# Machine-learning estimates for possibly hypothetical materials

ML-r²SCAN gives amorphous silicon aluminum oxynitride (Al/(Si+Al) = 0.5, N/(N+O) = 0.29) (remark: a learned potential made the glass) an estimated band gap including tail states of 3.56 eV.
ML-r2SCAN+D3 predicts that a-Ge0.21Si0.07Te0.72 (remark: a learned potential made the glass) has an estimated E_gap (excl. tail states) of 0.97 eV.
ML-HSE06 gives amorphous Sb92Ta8 oxide (remark: a learned potential made the glass) an estimated band gap including tail states of 3.50 eV.
ML-r²SCAN gives amorphous tantalum silicon strontium titanium oxynitride (Si/(Ta+Si+Sr+Ti) = 0.35, Sr/(Ta+Si+Sr+Ti) = 0.14, Ti/(Ta+Si+Sr+Ti) = 0.11, N/(N+O) = 0.31) (remark: a learned potential made the glass) an estimated band gap including tail states of 2.44 eV.